ML estimates for possibly hypothetical materials (not first-principles results)

orthorhombic N3 P3 Si2 Sr5 (Pbam) / ML-r2SCAN / effective mass of holes 0.8 m_e
orthorhombic Fe4 I18 Na2 Rb2 V1 (Pmc2₁) / ML-r2SCAN+U+rVV10 / effective mass of holes 7 m_e
orthorhombic O4 Ra1 Tl1 V1 (P2₁2₁2₁) / ML-r2SCAN / effective mass of holes 2.6 m_e
trigonal In1 P2 Y1 (P3m1) / ML-r2SCAN+rVV10 / effective mass of holes 0.5 m_e